Machine-learning estimates, not calculations

Crystal	Theory	Remark	Work of separation [J/m²]
P21/c Pd7Se2(001) on F-43m BP(110)	ML-r2SCAN+rVV10	this method failed a lab check: work of separation	2.15
TiC(110)/CoAl(110) interface	ML-r2SCAN+rVV10	this method has passed no lab check, and failed one on pairs that react	4.15
hexagonal La(0001) grown on Ti₂Se(010)	ML-r2SCAN+rVV10	-	2.17
Pm-3m LaPb3(110) on P63/mcm Zr5Al3C(10-10)	ML-r2SCAN+rVV10	-	1.94
Co₂FeGa(111) grown on BiPO₄(0001)	ML-r2SCAN+rVV10	this method failed a lab check: work of separation	1.55
Co₂AlSi₂(0001) grown on CuPN₂(100)	ML-r2SCAN+rVV10	this method failed a lab check: work of separation	2.39
LiTaO₃(112̄0)/Pb(111) interface	ML-r2SCAN+rVV10	this method failed a lab check: a work of adhesion's change between two substrates	0.43
CaBr₂(100) grown on BaTe₂(100)	ML-r2SCAN+rVV10	-	0.55
Fd-3m ZnCr2O4(100) on Pm-3m KTaO3(100)	ML-r2SCAN+rVV10	-	1.56
Pm-3m BaNbO3(100) on Fm-3m La(110)	ML-r2SCAN+rVV10	-	2.52
V(100) grown on MoP(101̄0)	ML-r2SCAN+rVV10	-	4.25
I4/mmm In(110) on I4/m Zr5Te4(110)	ML-r2SCAN+rVV10	-	0.97
Fd-3m SrPd2(111) on Fm-3m Li3Sb(111)	ML-r2SCAN+rVV10	this method failed a lab check: work of separation	1.36
TaSe₃(101̄) grown on Sr₂NI(0001)	ML-r2SCAN+rVV10	this method failed a lab check: work of separation	0.16
MgAg(100) grown on Ta₂Si(112)	ML-r2SCAN+rVV10	-	2.57
R32 Ni3Se2(01-12) on P4/mmm TiAlN2(001) [rock salt (100)]	ML-r2SCAN+rVV10	-	1.18